Estimated by a model fitted to DFT

{"compound": "tetragonal Nb5Se4(100)/cubic HgF2(111) interface", "method": "estimated r2SCAN+rVV10", "remark": "this method failed a lab check: work of separation", "ideal work of separation (W_sep) [J m-2]": 1.89}
{"compound": "CaCu5-type YCo5(0001)/hexagonal Zr5Al3C(0001) interface", "method": "estimated r2SCAN+rVV10", "ideal work of separation (W_sep) [J m-2]": 4.35}
{"compound": "face-centered cubic Au(100)/α-Zn2SiO4(11-20) interface", "method": "estimated r2SCAN+rVV10", "remark": "this method failed a lab check: work of separation", "ideal work of separation (W_sep) [J m-2]": 1.09}
{"compound": "monoclinic Ba2Bi2O5(100)/rhombohedral Bi2Se3(0001) interface", "method": "estimated r2SCAN+rVV10", "ideal work of separation (W_sep) [J m-2]": 0.24}
{"compound": "P4/nmm LaCuOSe(102) on P4/nmm PrOCl(001)", "method": "estimated r2SCAN+rVV10", "ideal work of separation (W_sep) [J m-2]": 0.62}
{"compound": "F-43m AlAs(110) on Immm LiC(101)", "method": "estimated r2SCAN+rVV10", "ideal work of separation (W_sep) [J m-2]": 0.33}
{"compound": "P4/mbm Hf3Si2(111) on P-3m1 Pr2O2S(01-11)", "method": "estimated r2SCAN+rVV10", "remark": "this method failed a lab check: work of separation", "ideal work of separation (W_sep) [J m-2]": 1.7}
{"compound": "tetragonal TaMoN(001)/trigonal CaIr2P2(10-10) interface", "method": "estimated r2SCAN+rVV10", "remark": "this method failed a lab check: work of separation", "ideal work of separation (W_sep) [J m-2]": 1.5}